# Predictions of a model fitted to DFT

an ML model of a dielectric-dependent hybrid + spin-orbit coupling gives a BaxPb1−xSnO3 (x = 0.5)/KxAg1−xNbO3 (x = 0.5) heterostructure, (001) orientation, at the in-plane lattice constant of LaAl0.5Sc0.5O3 (remark: this method failed a lab check) an E_c(K0.5Ag0.5NbO3) - E_c(Ba0.5Pb0.5SnO3) of -0.39 eV.